Learned estimates of DFT results for known or invented materials (not simulated directly)

Formula, Symmetry, Case, Method, Work function [eV]
cubic Fe₄BiSb₁₂, Im3̄, (100) surface, ML-r2SCAN meta-GGA, 4.53
tetragonal ScCu₄Si₂, P4₂/mnm, (110) surface, ML-r2SCAN meta-GGA, 4.19